Properties predicted by machine learning for materials that may not exist.

| Formula | Space group | Method | Result |
|---|---|---|---|
| AgMgBSe3 | Cm | ML-HSE06 with spin-orbit coupling where it matters, averaged at 300 K, over all directions | direction-averaged hole mass from HSE06 0.6 m_e |
| monoclinic SrPbGeO₄ | P2/c | ML-DFT-r2SCAN | hole effective mass 2.7 m_e |
| tetragonal CsNaAgPS₄ | I-4 | ML-DFT-r2SCAN | hole effective mass 1.7 m_e |
| triclinic strontium vanadium sulfide (Sr₄VS₄) | P-1 | ML-DFT-r2SCAN | hole effective mass 6 m_e |
| C22H12F8As6NiO2 | P-1 | ML-r²SCAN+rVV10 | hole effective mass 7 m_e |
| monoclinic ordered RbBr₀.₄Cl₀.₆ | C2/m | ML-r²SCAN+rVV10 | hole effective mass 5 m_e |
| LiSbVBr6 | P-31c | ML-r²SCAN+U | hole effective mass 9 m_e |
| rhombohedral Na₃Sc₃TeS₈ | R-3m | ML-r²SCAN+rVV10 | hole effective mass 1.0 m_e |